Values estimated by a neural network for possibly hypothetical materials (not simulated directly).

ML-r2SCAN+rVV10 run on F-43m ScPtSb(110) on Pnnm RuSb2(010), fit 2 (remark: this method failed a lab check) finished: interfacial work of separation = 1.74 J m⁻²